Tl solute in Pt at 450 K by ML-r²SCAN → free energy of segregation to grain boundaries -0.48 eV
Sb solute in Ti at 450 K by ML-r²SCAN → free energy of segregation to grain boundaries -0.32 eV
O in hcp Co at 650 K by ML-r²SCAN → free energy of segregation to grain boundaries -0.88 eV
Re solute in W at 600 K by ML-r²SCAN → free energy of segregation to grain boundaries -0.57 eV